A machine-learned model estimated all of the following values to approximate the stated functional; they are not calculations or measurements. Some random noise has been added.

For a system consisting of rock salt-type MgO(001) covered first with F impurities at 6.3e14 cm⁻² and then with Al(001) (remark: not checked against measurements), the ML-estimated r2SCAN work of separation is about 0.7 J/m².
In the ML-estimated r2SCAN description of a layer of TiAl(101) on a substrate of TaN-ended ε-Fe2N-type Ta2N(11-21) with 12.7 atoms of F per square nanometre sandwiched between them (remark: not checked against measurements), the relaxed separation work is 0.86 J/m².
System: a layer of Ir(111) on a substrate of baddeleyite-type HfO2(111) with 1.1e15 O atoms per square centimetre sandwiched between them (remark: this method failed a lab check: a work of adhesion's change between two substrates); functional: ML-estimated r2SCAN+rVV10; work of adhesion (energy per area to part the interface into relaxed surfaces, leaving the impurity where the energy is lower): 0.5 J/m².
The predicted work of separation (relaxed, with the impurity staying on whichever surface gives the lower energy) for Au(111) in contact with Pd-ended delafossite-type PdCoO2(0001) across an interface containing a sheet density of 1.0e15 N atoms per cm² (remark: this method has passed no lab check, and failed one on pairs that react), using ML-estimated r2SCAN+rVV10, is 0.54 J/m².
As for the Nb(110)/GaN(10-10) (wurtzite structure) stack with 8.4e14 C atoms per square centimetre between the layers (remark: not checked against measurements), the interfacial work of separation (both surfaces relaxed, impurity retained by the one that binds it more strongly) with ML-estimated r2SCAN comes out at about 1.7 J/m2.
For the impurity-modified work of separation for Sb(0001) deposited over 6.2 atoms/nm² of O on TiSi2(111) (C54 structure) (remark: not checked against measurements), the ML-estimated r2SCAN value is 0.3 J/m2.
For the Sn(100)/TaN(001) (rock salt structure) interface after the addition of O at an areal density of 6.2 nm^-2 (remark: this method has passed no lab check, and failed one on pairs that react), we find the ML-estimated r2SCAN+rVV10 work of separation to be 0.9 J/m2.
The ML-estimated r2SCAN+rVV10 result for the separation energy per unit area (after relaxation, impurity kept on the side that minimizes the energy) of Ir(111)/ruthenium diboride-type OsB2(210) with H at 13.8 atoms per nm² between film and substrate (remark: this method has passed no lab check, and failed one on pairs that react) is about 2.16 J/m².
